Surrogate-model predictions

We ran ML-r²SCAN+rVV10 on a hexagonal MoS₂(0001)/CoAsS(010) stack and found that its work of interfacial separation is 0.3 J m-2.

We ran ML-r²SCAN+rVV10 on a Cr₃C₂(001)/AlB2-type YSi₂(101̄1) stack and found that its work of interfacial separation is 3.4 J m-2.